CdSe (10-10) covered by Ti2Pd3
functional: ML-r2SCAN with HSE06 band edges
remark: this method failed a lab check
ΦBn: -0.13 eV

BiFeAl2Se3O3(012) (P21/m, #11)
functional: ML-r²SCAN
surface energy γ: 0.45 J/m²

Cr2MnO8 (P-3, #147)
functional: ML-r2SCAN+rVV10
compression modulus: 32.0 GPa

Zr3Se4 (C2/m)
functional: ML-r²SCAN
formation energy per atom: -1.51 eV/atom